Throughout this document, values are a machine-learned model's estimates of what the named functional would produce, not calculations or measurements. Some random noise has been added.

This section concerns La occupying one Ge site next to Ni on the Ge sublattice in SiGe, ordered as zinc blende (the real alloy is random), whose pair stabilization energy (energy saved by combining two neutral defects into a neutral complex) in surrogate HSE06 is about 1.7 eV.
With surrogate r2SCAN, the dopant segregation energy (positive if the dopant prefers the semiconductor interior to every interface site) for the Na_i defect placed at the ScPt-on-SiGe(001) interface (remark: an idealized interface) is about -0.7 eV.
[surrogate HSE06] The neutral complex binding energy for the first-neighbour pair formed by the H adatom and one Cu atom adsorbed on the sheet in monolayer WSe2 is about 1.7 eV.
Modelling Ru at an interstitial site and the N interstitial in adjacent positions in the diamond lattice with surrogate HSE06, one finds that the binding energy (cost of moving the two defects far apart, all species neutral) is 6.10 eV.
The surrogate r2SCAN value of the interfacial segregation energy for an extra Nb atom between lattice sites at the interface between V3Ge and Si(001) (remark: an idealized interface) is about -1.84 eV.
With surrogate r2SCAN+rVV10, the work of separation (relaxed separated slabs minus the joined interface, per unit area, with the impurity on its preferred side) for Cu3Au(111) on C49-type TiSi2(111) with 0.62 ML of S between them (remark: this method has passed no lab check, and failed one on pairs that react) is about 0.8 J/m².
Applied to the Ta2AlC/Si(001) interface with interstitial Zn (remark: an idealized interface), surrogate r2SCAN gives the dopant segregation energy (positive if the dopant prefers the semiconductor interior to every interface site) as -2.0 eV.
For a pair of adjacent defects in SiGe, ordered as zinc blende (the real alloy is random) comprising substitutional Ta on the Ge site and one Pt atom in place of a host Ge atom (remark: all defects neutral), the binding energy at the surrogate HSE06 level of theory is 1.8 eV.
The surrogate HSE06 value of the complex binding energy (sum of the two neutral formation energies minus that of the neutral pair) for the first-neighbour pair formed by the Ru_i defect and the P_S substitutional defect in MoS2 (P63/mmc) is 1.7 eV.
The surrogate r2SCAN value of the film-substrate work of separation (including relaxation, with the impurity remaining on the surface where it is more stable) for an interface holding Mn impurities at 7.4e14 cm⁻² between Bi(0001) and CuAl2-type Ta2Si(101) (remark: not checked against measurements) is 1.9 J/m2.
For the separation energy per unit area (after relaxation, impurity kept on the side that minimizes the energy) of Sb(0001) deposited over an amount of P equivalent to 0.43 ML on TaN-ended ε-Fe2N-type Ta2N(-12-11) (remark: not checked against measurements), surrogate r2SCAN yields 0.81 J/m².
At the surrogate r2SCAN level, the interfacial work of separation (both surfaces relaxed, impurity retained by the one that binds it more strongly) for the Co(0001)/Mo2C(101) (ζ-Fe2N structure) boundary decorated with Al at 0.56 monolayer coverage (remark: not checked against measurements) is 3.3 J/m².
Applied to W(110)/NbN(110) (rock salt structure) with H at a coverage of 2/3 ML between film and substrate (remark: not checked against measurements), surrogate r2SCAN gives the work of adhesion (energy per area to part the interface into relaxed surfaces, leaving the impurity where the energy is lower) as 2.6 J/m².
Surrogate HSE06 | interstitial Cu paired with the Te monovacancy at nearest-neighbour distance in zinc-blende ZnTe | pairing energy (isolated neutral defects minus neutral pair, positive if bound) | 1.6 eV
For the segregation energy for Te occupying one Ge site where In meets Ge(111) (remark: an idealized interface), the surrogate r2SCAN value is -1.90 eV.
Estimated relaxed work of adhesion for a film of Ag(001) on TaN(10-10) (tungsten carbide structure) with H at an areal density of 6.5 nm^-2 at the interface (remark: not checked against measurements) (surrogate r2SCAN): 0.3 J/m².
